- O-terminated diamond (001)–Co3B interface: ML-r²SCAN with HSE06 band edges (remark: this method failed a lab check) electron barrier 3.07 eV
- C3Ga3Lu2Mo2Nb2 in P-3m1, neutral vacant C site (Va_{C}), μ_C at the C-rich limit: ML-r²SCAN formation energy 1.95 eV
- amorphous SiO2/HfO2 gate stack with 75% Tm–25% Ti oxide dipole layer: ML-r²SCAN (remark: a learned potential made the glass; this method failed a lab check; the HfO2 is largely crystalline) threshold shift -0.160 V
- Cs24O48Pr7Sb16Y in P-3m1: ML-r²SCAN mean electron effective mass 1.69 electron masses
- RhSb2 in P21/c, Se on Sb's site, in the growth that favours it most: ML-r²SCAN with HSE06 band edges (remark: further charges may be stable) formation energy with Fermi level in mid gap 0.41 eV
- Zr3Al in Pm-3n, (110) surface: ML-GGA-PBEsol work function 3.66 eV
- G-phase Al16Co7Hf6, neutral vacant Co site (Va_{Co}), μ_Co at the Co-rich limit: ML-r²SCAN formation energy 1.53 eV
- CTeTi2 in P63/mmc, (0001) slab: an ML model of the study of adsorption in HSE06 (starting from r²SCAN+rVV10's structures) adsorption energy of O by HSE06 -2.10 eV
- HILi2O in Pnma, Cr atom occupying a Li lattice site (Cr_{Li}): ML-r²SCAN with HSE06 band edges (remark: further charges may be stable) transition level above valence band (+1/0) 3.42 eV
- Ca5P8 in C2/m, vacant P site (Va_{P}), defect formation energy minimized over growth conditions: ML-r²SCAN with HSE06 band edges (remark: further charges may be stable) formation energy with Fermi level in mid gap 1.07 eV
- C15H12Cl2O2 in P-1: ML-r²SCAN+rVV10 mean electron effective mass 7.2 electron masses
- LaPd12Y3 in P4/mmm: ML-r²SCAN shear modulus 54 GPa
- Pr5Mg41 in I4/m: ML-r²SCAN formation energy -0.07 eV per atom
- Fe4Ge6Sc in Fmm2, neutral vacant Ge site (Va_{Ge}), μ_Ge at the Ge-rich limit: ML-r²SCAN formation energy 1.15 eV
- BiSn3Te4 in R-3m: ML-r²SCAN+rVV10 shear modulus 17.6 GPa
- Al3N4Zr in Pm-3m, (111) slab: ML-GGA-PBEsol surface energy 1.02 J/m²
- La2Mg3O6 in P-1: ML-r²SCAN static dielectric constant 22.3
- Fm-3m MgS(100) on F-43m FeAs(110): ML-r²SCAN+rVV10 (remark: this method failed a lab check) work of separation 0.45 J/m²
- AlCaCoO4 in Pnma, native Al interstitial (Al_{i}), defect formation energy minimized over growth conditions: ML-r²SCAN with HSE06 band edges (remark: further charges may be stable) formation energy with Fermi level in mid gap 5.98 eV
- FeMn2Pt in I-4m2: ML-r²SCAN plasma frequency 4.14 eV
- Y4Zn3In11Ga2Pd12 in C2/c: ML-r²SCAN plasma frequency 3.68 eV
- CoAl (110)–orthorhombic perovskite-type YAlO3 (100) interface: ML-r²SCAN+rVV10 (remark: this method failed a lab check) work of separation 1.50 J/m²
- SrLaSb8Pd12 in P3m1: ML-r²SCAN plasma frequency 3.17 eV
- CdNa2TbTe6YZn in P1: ML-r²SCAN electronic permittivity by r2SCAN 6.96
- AgK2Sb in Cmcm, interstitial H (H_{i}): an ML model of the study of a defect (r²SCAN+rVV10, against HSE06's band edges) (remark: further charges may be stable) defect's formation energy in mid-gap, under the growth that favours it 1.48 eV
- GaAs (001)–OsB2 interface: ML-r²SCAN interface energy 1.82 J/m²
- monolayer HfSe2 on Ru(10-10): ML-r²SCAN+rVV10 unrelaxed work of separation 1.51 J/m²
- CsF3Ge2N4Pr2 in P-62m: ML-r²SCAN shear modulus 42.7 GPa
- Mg3Sb2 (10-11)/K2S3 (100) junction: ML-r²SCAN+rVV10 with HSE06 band edges valence offset (film less substrate) 1.70 eV
- Fe3Co3Ni3Pd2Rh9 in R-3m: ML-r²SCAN formation energy -0.04 eV per atom
- Ta3NbSe2 in P4mm, (101) surface: ML-r²SCAN adsorption energy of N by r2SCAN -2.12 eV
- Ba2InNbO6 (barium indium niobate) in Fm-3m, Co atom occupying a Nb lattice site (Co_{Nb}): ML-r²SCAN with HSE06 band edges (remark: further charges may be stable) transition level above valence band (0/-1) 1.34 eV